Machine-learning estimates, not calculations

With ML-estimated r2SCAN+rVV10, we obtain for F-43m NiMnSb(111) on P6222 TaGe2(10-11) an interfacial work of separation of 2.95 J/m².
With ML-estimated r2SCAN+rVV10, we obtain for P-6m2 TaN(10-10) on R-3m Sr2NBr(0001) (remark: this method failed a lab check: work of separation) an interfacial work of separation of 0.22 J/m².
Calculations on cubic Ca3SnO(110) with a B2 PrMg(110) overlayer with ML-estimated r2SCAN+rVV10 (remark: this method failed a lab check: work of separation) yield an interfacial work of separation of 0.96 J/m².
With ML-estimated r2SCAN+rVV10, we obtain for Ga(010)/B-terminated rhombohedral MoB2-structured MoB2(0001) (remark: this method has passed no lab check, and failed one on pairs that react) an interfacial work of separation of 2.27 J/m².
With ML-estimated r2SCAN+rVV10, we obtain for L12 ScRh3(111) with a CsCl-type TmTl(111) overlayer an interfacial work of separation of 3.29 J/m².
Calculations on cubic YPt3(110) with a tetragonal TiAlN2(001) [rock salt (100)] overlayer with ML-estimated r2SCAN+rVV10 yield an interfacial work of separation of 3.41 J/m².
With ML-estimated r2SCAN+rVV10, we obtain for orthorhombic Co2Si(001) with an A15 Nb3Te(111) overlayer an interfacial work of separation of 4.42 J/m².
With ML-estimated r2SCAN+rVV10, we obtain for trigonal Ge2As2Te5(0001) with a cubic InP(111)B overlayer an interfacial work of separation of 0.48 J/m².
Calculations on cubic Rb2Se(110) with a CsCl-type SmRh(110) overlayer with ML-estimated r2SCAN+rVV10 (remark: this method failed a lab check: work of separation) yield an interfacial work of separation of 0.78 J/m².
With ML-estimated r2SCAN+rVV10, we obtain for chalcopyrite CuInTe2(001) with a tetragonal Sr2TiO4(001) overlayer an interfacial work of separation of 0.4 J/m².
Calculations on cubic MgSe(100) with a L10 NbIr(100) overlayer with ML-estimated r2SCAN+rVV10 (remark: this method failed a lab check: work of separation) yield an interfacial work of separation of 2.04 J/m².
With ML-estimated r2SCAN+rVV10, we obtain for wurtz-stannite Cu2ZnSiS4(010) with a hexagonal Ru(0001) overlayer (remark: this method failed a lab check: work of separation) an interfacial work of separation of 1.67 J/m².
Calculations on orthorhombic ThSe2(001) with a hexagonal C(0001) overlayer with ML-estimated r2SCAN+rVV10 (remark: this method failed a lab check: work of separation) yield an interfacial work of separation of 0.33 J/m².
With ML-estimated r2SCAN+rVV10, we obtain for trigonal PtSe2(0001) with a hexagonal Zr(10-10) overlayer an interfacial work of separation of 2.41 J/m².
Calculations on cubic LaMg(100) with a fcc Cu(100) overlayer with ML-estimated r2SCAN+rVV10 yield an interfacial work of separation of 2.3 J/m².
Calculations on cubic CaO(100) with a scheelite-type CaZnF4(001) overlayer with ML-estimated r2SCAN+rVV10 yield an interfacial work of separation of 0.96 J/m².